| formula | space group | case | method | diffusion barrier [eV] |
|---|---|---|---|---|
| Cu<sub>6</sub>S<sub>5</sub> | C2/c, #15 | v<sub>Cu</sub> migration, path: the easiest | ML-r²SCAN on a learned potential's paths | 0.6 |
| Sr2CaMoN4 | Fddd | Ca migration by the interstitial mechanism, charge: 2, path: the easiest | ML-r²SCAN on a learned potential's paths | 0.7 |
| ordered Hf<sub>0.5</sub>Zr<sub>0.5</sub>S<sub>3</sub> | Pm, #6 | S interstitial migration, path: the easiest | ML-r²SCAN+rVV10 on a learned potential's paths | 0.6 |
| KUO<sub>2</sub>(NO<sub>3</sub>)<sub>3</sub> | C2/c, #15 | v<sub>K</sub> migration, ion charge: 1, path: the easiest | ML-HSE06 on a learned potential's paths | 1.2 |
| BaNiO2 | Cmcm | O migration by the interstitial mechanism, charge: -2, path: the easiest | ML-r²SCAN+U on a learned potential's paths | 1.4 |
| BP | F-43m, #216 | v<sub>B</sub> migration, ion charge: 3, path: the easiest | ML-r²SCAN on a learned potential's paths | 3.7 |
| Ba<sub>10</sub>Ce<sub>2</sub>Zr<sub>3</sub>O<sub>20</sub> | R3, #146 | v<sub>O</sub> migration, ion charge: -2, path: the easiest | ML-HSE06 on a learned potential's paths | 0.7 |
| Sc<sub>3</sub>InO<sub>6</sub> | R-3, #148 | v<sub>O</sub> migration, ion charge: -2, path: the easiest | ML-HSE06 on a learned potential's paths | 0.9 |
| TlGd2CuS4 | Cmcm | Tl migration by the interstitial mechanism, charge: 1, path: the easiest | ML-HSE06 on a learned potential's paths | 0.3 |
| Cs<sub>3</sub>Se<sub>4</sub> | Fd-3m, #227 | v<sub>Se</sub> migration, path: the easiest | ML-r²SCAN on a learned potential's paths | 0.7 |
| MnCl2 | R-3m | Mn migration by the interstitial mechanism, charge: 2, path: the easiest | ML-HSE06 on a learned potential's paths | 1.0 |
| InWO<sub>4</sub> | Cmmm, #65 | v<sub>In</sub> migration, ion charge: 3, path: the easiest | ML-r²SCAN+U on a learned potential's paths | 2.0 |
| LiWO<sub>2</sub> | C2/c, #15 | v<sub>Li</sub> migration, ion charge: 2, path: the easiest | ML-HSE06 on a learned potential's paths | 0.5 |
| LuAl<sub>3</sub>O<sub>6</sub> | P2<sub>1</sub>2<sub>1</sub>2<sub>1</sub>, #19 | v<sub>Al</sub> migration, ion charge: 2, path: the easiest | ML-r²SCAN on a learned potential's paths | 1.9 |
| InYO<sub>3</sub> | P6<sub>3</sub>/mmc, #194 | v<sub>O</sub> migration, ion charge: -2, path: the easiest | ML-r²SCAN on a learned potential's paths | 0.9 |
| Ba2SnO4 | Cmce | O migration by the vacancy mechanism, charge: -2, path: the easiest | ML-r²SCAN on a learned potential's paths | 0.5 |
| ZrNbC<sub>2</sub> | R-3m, #166 | C interstitial migration, path: the easiest | ML-r²SCAN on a learned potential's paths | 0.8 |
| majindeite (Mg<sub>2</sub>Mo<sub>3</sub>O<sub>8</sub>) | - | v<sub>Mg</sub> migration, ion charge: 2, path: the easiest | ML-HSE06 on a learned potential's paths | 1.1 |
| BaNi(SO<sub>4</sub>)<sub>2</sub> | R-3, #148 | v<sub>Ba</sub> migration, ion charge: 2, path: the easiest | ML-r²SCAN+U on a learned potential's paths | 2.9 |
| MgP<sub>2</sub> | C2/c, #15 | v<sub>Mg</sub> migration, ion charge: 2, path: the easiest | ML-r²SCAN on a learned potential's paths | 0.8 |
| Cu<sub>5</sub>Si<sub>8</sub>O<sub>21</sub> | C2/c, #15 | v<sub>Cu</sub> migration, ion charge: 2, path: the easiest | ML-HSE06 on a learned potential's paths | 1.7 |
| ordered BaZr<sub>0.5</sub>Ti<sub>0.5</sub>O<sub>3</sub> | Fm-3m, #225 | v<sub>O</sub> migration, ion charge: -2, path: the easiest | ML-HSE06 on a learned potential's paths | 0.7 |
| Ti2MgN | P63/mmc | Mg migration by the interstitial mechanism, path: the easiest | ML-r²SCAN on a learned potential's paths | 0.1 |
| Pb<sub>2</sub>PtHfO<sub>6</sub> | P2<sub>1</sub>/c, #14 | v<sub>Pb</sub> migration, ion charge: 2, path: the easiest | ML-r²SCAN on a learned potential's paths | 2.8 |